Estimated by a model fitted to DFT

ML-HSE06 predicts that interstitial sodium beside magnesium on the hafnium site in polar orthorhombic HfO2 has an energy released by the reaction Mg_Hf(-2) + Na_i(-1) → Mg_Hf–Na_i(-3) of 0.27 eV.
surrogate HSE06 gives interstitial Ni in the first coordination shell of a single Ca atom replacing Si in silicon a defect-pair binding energy for Ca_Si(-1) + Ni_i(0) → Ca_Si–Ni_i(-1) of 0.7 eV.